Crystal; Space group; Case; Method; Remark; Result
O4PbPd; I41/a; (001) surface; an ML model of the study of adsorption in HSE06 (starting from r2SCAN's structures); -; E_ads(H) from HSE06 -2.31 eV
BeAlAsPo; R3m; -; ML-HSE06+D3; -; predicted energy gap 1.60 eV
LaMg3P3; C2; -; ML-r²SCAN; -; predicted energy gap 1.24 eV
Ho3Mn2O14Tb3; C2/c; -; ML-r2SCAN and HSE06; -; clamped-ion dielectric permittivity ε(∞) 4.94
β-(Al0.75Ga0.25)2O3/β-AlGaO3 on a (010) β-Al1.5Ga0.5O3 substrate; -; -; an ML model of a dielectric-dependent hybrid+SOC; this method failed a lab check; valence band offset of β-Al1.5Ga0.5O3 with respect to β-AlGaO3 -0.13 eV
HgSe2Zn; P3m1; lithium dopant on a mercury site; ML-HSE06; further charges may be stable; acceptor ionization energy (0/-) 0.04 eV
Na4Pb2Si3O12; R-3c; (10-11) surface; ML-r²SCAN; -; E_vac − E_VBM 5.44 eV
Sr8Nd3YAl4Te5S15; Cmc21; neutral Y vacancy, Y-rich; ML-r2SCAN+rVV10; -; energy of formation 7.87 eV
single-layer PtS2 in contact with Td-MoTe2; -; -; ML-r2SCAN+rVV10 with HSE06 band edges; this method failed a lab check; Schottky barrier to the conduction band 0.71 eV
Co4GaNb; F-43m; (111) surface; ML-r²SCAN; -; r2SCAN-calculated fluorine adsorption energy ΔE_F -1.29 eV
La2SiAu2; C2/m; (13-2) surface; ML-r²SCAN; -; workfunction 3.19 eV
Sn; I41/amd; dilute Se dopant; ML-r²SCAN; -; solution enthalpy referenced to the pure solute element -0.20 eV